# A fitted model's guesses for possibly hypothetical materials

* C₄H₁₀CdBr₄F₆N₂ [C2/c]: ML-r²SCAN+rVV10 universal anisotropy index 1.42
* Mg₂AuLi₃Al₄ [P4̄m2]: ML-DFT-r2SCAN rms Fermi velocity 9.3 ×10⁵ m/s
* LaCrN2 [P21/c]: ML-r²SCAN shifted to the HSE06 gap birefringence at long wavelengths 0.50
* Sc₂Mn₂Fe₁₇N₅ [P6₃/mcm]: ML-DFT-r2SCAN elastic constant (C12) 110 GPa
* AgW₃O₄(PO₄)₃ [P1̄]: ML-r²SCAN+U shifted to the HSE06 gap refractive index at long wavelengths 1.96
* CoRh₁₂Ge₃ [P4/mmm]: ML-DFT-r2SCAN net moment 0.051 μB/atom
* SiO₂ (100) [I4̄2d] deposited on sulvanite-type Cu₃VSe₄ (100): ML-r²SCAN+rVV10 with HSE06 band edges conduction offset (film less substrate) 2.45 eV
* YIr₃B₄ [P6₃/m]: ML-DFT-r2SCAN sunlight absorbed by an opaque piece 51.4 %